Surrogate-model predictions

ML-r2SCAN+rVV10 predicts that R-3m Sb(01-15) on P42/mnm CoGa3(111) has a separation work of 1.22 J/m2.
ML-r2SCAN+rVV10 predicts that P-3m1 Sb2Te(0001) on P4/mbm Mo3B2(100) has a separation work of 2.42 J/m2.
ML-r2SCAN+rVV10 predicts that R3m KBrO3(11-20) on P21/c NdS2(100) has a separation work of 0.76 J/m2.
ML-r2SCAN+rVV10 gives the Cu (111)/YF$_3$ (111) interface (remark: this method failed a lab check: a work of adhesion's change between two substrates) an ideal work of separation (W$_{sep}$) of 0.53 J/m2.
ML-r2SCAN+rVV10 gives trigonal Zr$_5$Te$_6$ (10-10)/1T-PtTe$_2$ (0001) a separation work of 0.41 J/m2.
ML-r2SCAN+rVV10 gives Pnma TiSi(001) on P-31m Ta2N(11-2-1) a separation work of 3.35 J/m2.
ML-r2SCAN+rVV10 gives rhombohedral Ti$_2$O$_3$ (0001)/cubic BaF$_2$ (111) (remark: this method failed a lab check: work of separation) a separation work of 1.02 J/m2.
ML-r2SCAN+rVV10 predicts that cubic Ge (110)/rhombohedral RbLuS$_2$ (10-14) has a separation work of 0.62 J/m2.
ML-r2SCAN+rVV10 predicts that γ′-Cu$_3$Al (100)/tetragonal SrAu$_2$O$_4$ (110) (remark: this method failed a lab check: work of separation) has a separation work of 3.57 J/m2.
ML-r2SCAN+rVV10 gives I41md NbP(103) on R-3m Sb(0001) a separation work of 0.86 J/m2.
ML-r2SCAN+rVV10 predicts that cubic ZrRu (111)/orthorhombic FeP$_2$ (101) (remark: this method failed a lab check: work of separation) has a separation work of 4.19 J/m2.
ML-r2SCAN+rVV10 gives cubic KCl (100)/half-Heusler LiAlGe (110) a separation work of 0.28 J/m2.
ML-r2SCAN+rVV10 predicts that orthorhombic AuSn$_4$ (110)/cubic Ta$_3$Al$_2$C (110) has a separation work of 2.43 J/m2.
ML-r2SCAN+rVV10 predicts that tetragonal Hf$_3$Ge$_2$ (111)/fcc Pt (100) has a separation work of 5.56 J/m2.
ML-r2SCAN+rVV10 gives bcc Ta (110)/α-Mg$_3$Sb$_2$ (10-11) (remark: this method failed a lab check: work of separation) a separation work of 2.12 J/m2.
ML-r2SCAN+rVV10 predicts that trigonal HfTe$_2$ (0001)/rhombohedral Y$_2$C (0001) has a separation work of 1.68 J/m2.
ML-r2SCAN+rVV10 gives γ′-Cu$_3$Al (001)/tetragonal BaZrN$_2$ (001) (remark: this method failed a lab check: work of separation) a separation work of 1.5 J/m2.
ML-r2SCAN+rVV10 gives C2/c Ta6S(100) on I41/amd Sn(101) a separation work of 2.43 J/m2.
ML-r2SCAN+rVV10 gives cubic ErAuSn (110)/δ-UO$_3$ (110) a separation work of 1.94 J/m2.
ML-r2SCAN+rVV10 gives cubic Nb$_3$Ge (100)/orthorhombic Ru$_2$Si (010) a separation work of 4.22 J/m2.
ML-r2SCAN+rVV10 predicts that hexagonal NbSi$_2$ (10-10)/orthorhombic Ru$_2$Si (001) has a separation work of 4.79 J/m2.
ML-r2SCAN+rVV10 gives Pu2C3-type Y$_2$C$_3$ (100)/orthorhombic LaAsTe (001) (remark: this method failed a lab check: work of separation) a separation work of 1.74 J/m2.
ML-r2SCAN+rVV10 gives fcc Au (110)/orthorhombic InS (101) (remark: this method failed a lab check: work of separation) a separation work of 1.16 J/m2.
ML-r2SCAN+rVV10 gives orthorhombic K$_2$PtS$_2$ (001)/rhombohedral Ba$_2$NF (10-14) a separation work of 0.41 J/m2.
ML-r2SCAN+rVV10 gives the Hf (0001)/Ti$_5$Si$_3$ (10−10) interface (remark: this method has passed no lab check, and failed one on pairs that react) an ideal work of separation (W$_{sep}$) of 4.02 J/m2.
ML-r2SCAN+rVV10 predicts that Pm-3n V3Ge(110) on I4/mmm MoSi2(001) has a separation work of 4.79 J/m2.
ML-r2SCAN+rVV10 predicts that Fm-3m Co2MnSi(110) on Pm-3m MgPd(111) has a separation work of 2.96 J/m2.
ML-r2SCAN+rVV10 predicts that Pm-3m Ni3Ge(100) on P2/c InTaO4(110) (remark: this method failed a lab check: work of separation) has a separation work of 1.96 J/m2.
ML-r2SCAN+rVV10 gives Pnnm CaCl2(010) on Fm-3m K2S(110) a separation work of 0.56 J/m2.
ML-r2SCAN+rVV10 predicts that bcc Nb (110)/rhombohedral Ni$_3$S$_2$ (10-11) has a separation work of 3.51 J/m2.
ML-r2SCAN+rVV10 predicts that trigonal Ti$_6$O (10-10)/monoclinic La$_2$Si$_2$O$_7$ (001) (remark: this method failed a lab check: work of separation) has a separation work of 1.84 J/m2.
ML-r2SCAN+rVV10 predicts that tetragonal LaOBr (001)/cubic CuI (100) has a separation work of 0.29 J/m2.